crystal, symmetry, functional, r2SCAN band gap with spin-orbit coupling [eV]
triclinic Zn₄Y₃F₁₇, "P1, #1", ML-r2SCAN + SOC, 5.51
orthorhombic ZnTlSb, "Pnma, #62", ML-r2SCAN + SOC, 0.09